Values estimated by a neural network for known or invented materials

* Y5Si3 (P63/mcm): ML-LDA E$_{form}$ -0.80 eV atom⁻¹
* KSc$_{5}$S$_{8}$ (C2/m): ML-r²SCAN effective mass of holes 0.88 m₀
* bilayer Ga2Si2O5(OH)4: ML-r²SCAN+rVV10 (remark: this method failed a lab check) reversible work of separation per unit interface area 0.371 J/m²
* TaB$_{2}$/GaSb(110) interface: ML-r²SCAN interface energy per unit area 1.30 J/m²
* amorphous tungsten boron oxide (B/(W+B) = 0.08): ML-r²SCAN with HSE06's shift (remark: a learned potential made the glass; this method failed a lab check) estimated band gap energy by the Tauc method 3.94 eV
* stack of two Bi$_{2}$SeS$_{2}$ monolayers: ML-r²SCAN+rVV10 (remark: this method failed a lab check) reversible work of separation per unit interface area 0.273 J/m²
* PbS$_{2}$ (P6$_{3}$mc): ML-r²SCAN+rVV10 isotropic average of the lattice thermal conductivity tensor at room temperature without isotopic disorder (phonon Boltzmann equation, r2SCAN meta-GGA) 4.1 W/mK
* Sr$_{2}$Ca$_{4}$Mg$_{3}$Mo$_{3}$O$_{18}$ (Fm-3m): ML-HSE estimated VBM–CBM gap 3.52 eV
* amorphous Al46Si29Ta25 oxide: an ML model of a learned potential volumetric mass density 3.91 g cm⁻³
* GeTeSe (Pna2$_{1}$): ML-r²SCAN+rVV10 shear modulus G 11.6 GPa
* Ba2LuO5 (P2): ML-HSE clamped-ion dielectric permittivity ε(∞) 3.71
* Y$_{2}$CuRh (Fm-3m): ML-r²SCAN estimated VBM–CBM gap 0.00 eV
* C$_{6}$H$_{6}$N$_{4}$O$_{4}$ (Cc): ML-r²SCAN isotropic average of the lattice thermal conductivity tensor at room temperature without isotopic disorder (phonon Boltzmann equation, r2SCAN meta-GGA) 1.65 W/mK
* BaFe3Au2 (P6/mmm), (10-10) surface: ML-r²SCAN work function 2.51 eV
* a-Ga–Ge–Sb–Se (16 at.% Ga, 9 at.% Ge, 12 at.% Sb and 63 at.% Se): ML-r²SCAN+D3 (remark: a learned potential made the glass) estimated E$_{g}$ excluding tail states 1.71 eV
* NiTeO$_{3}$(110) surface (Pnma): ML-RPBE RPBE adsorption energy of H 0.22 eV
* LiSc3TiPd2 (P63/mmc): ML-r²SCAN, quasi-harmonic to first order mean linear thermal expansion coefficient at room temperature from r2SCAN 12.4 10⁻⁶/K
* Na$_{2}$UO$_{4}$ (Pccn), at 300 K: ML-r²SCAN phonon thermal conductivity of the isotopically pure crystal 2.47 W/mK
* Pm-3m Ca3PN(100) on Fm-3m HfO2(111): ML-r²SCAN+rVV10 with HSE06 band edges band offset VBM(Ca$_{3}$PN) − VBM(HfO$_{2}$) 3.92 eV
* LiAsTe2 (R-3), interstitial Li, in the growth that favours it most: ML-r²SCAN with HSE06 band edges (remark: further charges may be stable) E$_{form}$ (E$_{F}$ at midgap) 0.52 eV
* Co$_{6}$NiPt$_{5}$(010) surface (Immm): ML-RPBE RPBE adsorption energy of H -0.36 eV
* amorphous Si58Zr36O6 at 2.305 g/cm³: ML-r²SCAN+rVV10 (remark: a learned potential made the glass) ΔE$_{f}$ -0.60 eV atom⁻¹
* AlVO4 (P1): ML-r²SCAN effective mass of holes 7.7 m₀
* K4Cu2Te2S (R3): ML-r²SCAN+U and PBEsol+U clamped-ion dielectric permittivity ε(∞) 4.46